Rough figures, taken from calculations and perturbed at random.

In the approximate HSE06 description of the Mn-F pair (Mn$_\text{Ga}$–F$_\text{i}$) in wurtzite gallium(III) nitride (P6$_{3}$mc, No. 186) (remark: Mn_Ga–F_i can rearrange into a lower defect), the transition level above valence band (-1/-2) is about 3.5 eV.
Estimated migration barrier (along [0 0 1]) for Al$_\text{i}$ diffusion in β-gallia (charge state +3) (approximate HSE06): about 0.99 eV.
What does approximate r²SCAN give for the lowest energy found relative to the nearest pair (charge -1, 3.23 Å apart) of Li on Ga's site next to O on N's site in wurtzite GaN (P63mc)? about 0.79 eV.
What does approximate HSE06 give for the energy relative to the main interface site (in place of Ge, in the interior of Ge) of substitutional Tl on Ge or Si sites at the Ge/Si(110) interface (impurity sheet density 1.59×10¹⁴ cm⁻²)? 0.01 eV.
Method: approximate HSE06; property: binding energy (positive if they attract) (Fermi level at the conduction band's bottom); structure: the In-N pair (In$_\text{Zn}$–N$_\text{Se}$) in zinc-blende ZnSe (F$\bar{4}$3m, No. 216); value: about 0.77 eV.
The approximate PBE0 result for the transition level above valence band (+4/+3) of the C-Hf pair (C$_\text{O}$–Hf$_\text{Zr}$) in monoclinic zirconium oxide (P2$_{1}$/c, No. 14) is about 3.3 eV.
Result for the B-O pair (B$_\text{C}$–O$_\text{C}$) in zinc-blende silicon carbide, approximate r²SCAN level, lowest energy found relative to the nearest pair (charge +1, 4.36 Å apart): about 0.64 eV.
Entry for F on O's site next to Ge on Al's site in alpha-Al2O3 (R-3c) (remark: some electrons of F_O–Ge_Al(-3) may be the host's own; some electrons of F_O–Ge_Al(-4) may be the host's own): approximate HSE06 transition level below conduction band (-3/-4) = about 0.52 eV.
